Estimated by a model fitted to DFT

Q: What does ML-HSE06 hybrid DFT give for the (Br_O + Mg_Hf) complex in HfO2 (hafnium oxide) (Pca21)?
A: The E_bind (positive = bound) for (Br_O-Mg_Hf)′ formed from Br_O^• + Mg_Hf′′ is 1.3 eV.

Q: What does ML-HSE06 hybrid DFT give for the (Li_Al + H_i) complex in α-alumina?
A: The E_bind (positive = bound) for (Li_Al-H_i)^•• formed from Li_Al^• + H_i^• is 0.62 eV.

Task: estimate the estimated HSE06 hybrid DFT result for the (Ti_Si + Zn_Hf) complex in HfSiO4 (hafnium silicate) (I41/amd) (remark: shallow levels aren't counted).
Answer: (1-/2-) CTL above the VBM 1.32 eV

Task: estimate the ML-estimated HSE06 hybrid DFT result for the (Ge_Zr + Na_Hf) complex in HfZrO4 (HZO) (Pc) (ordered alloy phase) (remark: shallow levels aren't counted).
Answer: acceptor ionization energy (0/1-) 1.07 eV

Task: estimate the ML-predicted HSE06 hybrid DFT result for the (Ti_C + Be_i) complex in 4H-silicon carbide (P63mc).
Answer: E_bind (positive = bound) for (Ti_C-Be_i)^• formed from Ti_C^× + Be_i^• 1.28 eV

Q: What does surrogate HSE06 hybrid DFT give for vanadium migration by the interstitial mechanism in InP (F-43m) (zinc-blende, charge +2)?
A: The migration barrier is 1.43 eV.

Q: What does surrogate HSE06 hybrid DFT give for the (Y_Ga + V_Ga) complex in wurtzite gallium nitride (P63mc)?
A: The E_bind (positive = bound) for n-type limit, EF = Ec is 0.57 eV.

Q: What does ML-HSE06 hybrid DFT give for the (Ca_Ge + In_Ge) complex in alpha-quartz germanium dioxide?
A: The E_bind (positive = bound) for (Ca_Ge-In_Ge)^• formed from Ca_Ge^• + In_Ge^× is 1.7 eV.

Task: estimate the ML-estimated HSE06 hybrid DFT result for Cu diffusing interstitially in rock-salt magnesium oxide (+2 charge state).
Answer: migration barrier 0.66 eV

Q: What does ML-predicted HSE06 hybrid DFT give for the (Fe_Al + V_Al) complex in wurtzite aluminum nitride (remark: shallow levels aren't counted)?
A: The (1+/0) CTL above the VBM is 0.93 eV.

Task: estimate the ML-HSE06 hybrid DFT result for the (Cu_Ga + V_O) complex in β-gallium oxide (C2/m) (remark: shallow levels aren't counted).
Answer: donor ionization energy (1+/0) 2.33 eV

Task: estimate the ML-HSE06 hybrid DFT result for the (Mg_Ga + Nb_Ga) complex in InGaZnO4 (IGZO) (P2/m) (ordered alloy phase).
Answer: E_bind (positive = bound) for (Mg_Ga-Nb_Ga)^• formed from Mg_Ga′ + Nb_Ga^•• 0.88 eV